Learned estimates of DFT results for possibly hypothetical materials (not simulated directly):

[ML-r2SCAN] monoclinic chromium iron boride (CrFeB8) in P21/c: E_coh = 5.85 eV/atom
[ML-r2SCAN] orthorhombic LaSbS3 in Pna21: strongest infrared line wavenumber = 175 1/cm